* H12HgSn2Zr [I4/m], at a temperature of 300 K: ML-r²SCAN tunnelling contribution as a percentage of thermal conductivity 19.2